Surrogate-model predictions for possibly hypothetical materials (not first-principles results):

When SiC(110) (zinc blende structure) with a Fe(110) overlayer is calculated with ML-r2SCAN+rVV10 with HSE06 band edges, the electron barrier is 0.5 eV.
When Li4EuSi2Se6 (C2) is calculated with ML-r2SCAN+rVV10, the mean electron mass is 0.7 electron masses.
When the (110) surface of CdZn2O2Se (Cmc21) is calculated with ML-r2SCAN+rVV10, the ionization potential is 6.1 eV.
When Sm2Bi3Sb3S12 (P21/m) is calculated with ML-r2SCAN, the hole mass is 1.5 m_e.
When the InAlAs (In content 50%)/In0.5625Al0.4375As0.6875Sb0.3125 interface grown on InAs(001) is calculated with ML-HSE06+SOC (remark: this method failed a lab check), the electron barrier from the first layer into the second is 0.0 eV.
We ran ML-r2SCAN+rVV10 with HSE06 band edges on B2 LiTl(111) on hexagonal MoS2(0001) (remark: this method failed a lab check) and found that its electron barrier is 0.4 eV.
We ran ML-r2SCAN on InPO3 (C2/c) and found that its energy of formation is -2.0 eV per atom.
We ran ML-r2SCAN on the (1 0 0) facet of Cr2Fe16Pt2N3 (chromium iron platinum nitride) (Cmmm) and found that its surface energy is 2.1 J/m².
When Ni5Ga3 on InP(110) is calculated with ML-r2SCAN, the interface energy is 0.9 J/m².
We ran ML-r2SCAN+rVV10 on CuC6Se4N8H4 (P-1) and found that its bulk modulus is 17 GPa.
When Li2Co3F8 (lithium cobalt fluoride) (C2/m) is calculated with ML-r2SCAN+U, the mean electron mass is 24 electron masses.
We ran ML-r2SCAN+U on Rb10MnRu4O20 (rubidium manganese ruthenium oxide) (I4/m) (remark: without LO-TO splitting) and found that its top optical phonon is 840 cm⁻¹.
We ran ML-r2SCAN+rVV10 with HSE06 band edges on 1L-PdSe2 on a Cu(100) electrode (remark: this method failed a lab check) and found that its electron barrier is 0.9 eV.
We ran ML-r2SCAN+rVV10 on Ca2MoF (calcium molybdenum fluoride) (P21/c) and found that its shear modulus is 25 GPa.
When the hydrogen interstitial in TlLuTe2 (thallium lutetium telluride) (R-3m) (in the growth that favours it most) is calculated with ML-r2SCAN+rVV10 with HSE06 band edges (remark: further charges may be stable), the formation energy with Fermi level in mid gap is 1.1 eV.
We ran ML-r2SCAN+rVV10 on Li7BiTe2 (lithium bismuth telluride) (Pnma) and found that its energy of formation is -1.0 eV per atom.